{"compound": "tetragonal Ga₉Sn₂Pd₂Pt₁₀", "space_group": "P4/mmm", "method": "ML-r²SCAN", "G [GPa]": 42.1}